Machine-learning estimates, not calculations

1. Ba2CaWO6(110) [I4/m]/CsCl(100) [Pm-3m] interface: ML-estimated r2SCAN+rVV10 work of separation (WoS) 0.49 J/m^2
2. I4/mcm Nb5Si3(110) on Pm-3m Sr3BiN(110): ML-estimated r2SCAN+rVV10 (remark: this method failed a lab check: work of separation) work of separation (WoS) 1.76 J/m^2